formula  space group  method  result
orthorhombic BiLa₂F₁₁  Ibam  ML-DFT-r2SCAN  hole effective mass 11.4 mₑ
Al10Cu6Hg5Te25Au4  P21  ML-HSE06 with spin-orbit coupling where it matters, averaged at 300 K, over all directions  average hole effective mass (HSE06) 0.67 mₑ
Ti(SO4)2  C2/m  ML-r2SCAN+rVV10  hole effective mass 7.4 mₑ
MgNb2O4  Imma  ML-r2SCAN+U  hole effective mass 1.21 mₑ
(C4H6O6)(C4H4N2)  P1  ML-r2SCAN+rVV10  hole effective mass 6.4 mₑ
orthorhombic zinc selenite (ZnSeO₃)  Pnma  ML-DFT-r2SCAN  hole effective mass 2.26 mₑ
triclinic C₂O₄BrF₅  P1̄  ML-r2SCAN+rVV10  hole effective mass 11.5 mₑ
monoclinic Bi₃YSe₆  P2₁/m  ML-r2SCAN+rVV10  hole effective mass 0.98 mₑ